Surrogate-model predictions

Calculations on the LiCl(110)–CuPd(110) interface with estimated r2SCAN+rVV10 (remark: this method failed a lab check: a work of adhesion's change between two substrates) yield a work of separation of 0.67 J/m².